Surrogate-model predictions

We ran estimated r²SCAN+rVV10 on NbRu (110) on top of tetragonal BaTiO₃ (100) (remark: this method failed a lab check: work of separation) and found that its work of interfacial separation is 2.57 J/m².
When TaIr₃ (110) on top of MgAu (110) is calculated with estimated r²SCAN+rVV10, the work of interfacial separation is 3.53 J/m².
When MnO₂ (110) on top of Ba₃P₄ (110) is calculated with estimated r²SCAN+rVV10, the work of interfacial separation is 1.53 J/m².
When Ba₂NF (011̄2) on top of ZnSnP₂ (110) is calculated with estimated r²SCAN+rVV10, the work of interfacial separation is 0.62 J/m².
When Li₃N (112̄0) on top of MoO₃ (100) is calculated with estimated r²SCAN+rVV10, the work of interfacial separation is 1.65 J/m².
We ran estimated r²SCAN+rVV10 on Ge (100) on top of InN (101̄0) and found that its work of interfacial separation is 1.64 J/m².
We ran estimated r²SCAN+rVV10 on TiSi₂ (010) (Cmcm) on top of K (100) and found that its work of interfacial separation is 1 J/m².
We ran estimated r²SCAN+rVV10 on Cu₃Ge (100) on top of PdSi (011) and found that its work of interfacial separation is 2.18 J/m².
We ran estimated r²SCAN+rVV10 on Pd₁₃Te₃ (100) on top of ThSe (100) and found that its work of interfacial separation is 2.8 J/m².
We ran estimated r²SCAN+rVV10 on LaCuO₃ (112̄0) on top of Na₂PtO₂ (001) (remark: this method failed a lab check: work of separation) and found that its work of interfacial separation is 1.23 J/m².
We ran estimated r²SCAN+rVV10 on TaSi₂ (0001) on top of Fe₃Al (110) and found that its work of interfacial separation is 4.28 J/m².
We ran estimated r²SCAN+rVV10 on TiW (100) [bcc (100)] on top of Dy (0001) and found that its work of interfacial separation is 3.03 J/m².